Machine-learning estimates for real and hypothetical materials (not first-principles results)

Compound & Theory & Remark & Electron barrier [eV] \\
\hline
ML antimonene in contact with Mg(0001) & ML-r2SCAN+rVV10 with HSE06 band edges & this method failed a lab check & 0.7 \\